Surrogate-model predictions:

Calculations on AuIn2 on β-Ga2O3(001) with ML-r2SCAN meta-GGA yield an interfacial energy γ of 1.3 J/m².
With ML-r2SCAN meta-GGA, we obtain for Sm in contact with GaAs(001) an interfacial energy γ of -3.6 J/m².
Calculations on Zn in contact with AlN(0001) with ML-r2SCAN meta-GGA yield an interfacial energy γ of 1.7 J/m².
With ML-r2SCAN meta-GGA, we obtain for ZrPt3 in contact with Ge(110) an interfacial energy γ of 0.7 J/m².
Calculations on Zr2Ni in contact with ZnS(110) with ML-r2SCAN meta-GGA yield an interfacial energy γ of -0.6 J/m².
With ML-r2SCAN meta-GGA, we obtain for Nb5Te4 on InAlAs2(001) an interfacial energy γ of 0.5 J/m².
With ML-r2SCAN meta-GGA, we obtain for WNi4 in contact with GaN(0001) an interfacial energy γ of 2.1 J/m².
Calculations on AuSb2 in contact with AlGaAs2(110) with ML-r2SCAN meta-GGA yield an interfacial energy γ of 0.7 J/m².